Machine-learning estimates, not calculations

formula, symmetry, system, theory, remark, transition level above valence band (-1/-2) [eV]
o-HfO2, Pca21, Lu at a site normally held by Hf with the N_O substitutional defect as its nearest neighbour, ML-HSE06, shallow levels aren't counted, 2.2